Calculated results with some random noise added

| crystal | space group | system | method | remark | pairing energy (energy released on pairing) for (C_O-Sc_Hf)[3+] from C_O[4+] + Sc_Hf[1−] [eV] |
|---|---|---|---|---|---|
| ordered Hf0.5Zr0.5O2 | Pc | Hf-site Sc complexed with O-site C (Sc_Hf–C_O), alloy in an ordered configuration | approximate hybrid DFT (HSE06) | the host may rearrange around C_O–Sc_Hf(+3); the host may rearrange around C_O(+4) | 1.2 |